# Neural-network predictions for real and hypothetical materials

Calculations on intermetallic LiMnCuAl (F4̄3m) with ML-r2SCAN meta-GGA yield an estimated VBM–CBM gap of 0.00 eV. With ML-r2SCAN meta-GGA, we obtain for LiMgRhH₆ (lithium magnesium rhodium hydride) (P4̄3m) an estimated VBM–CBM gap of 3.24 eV.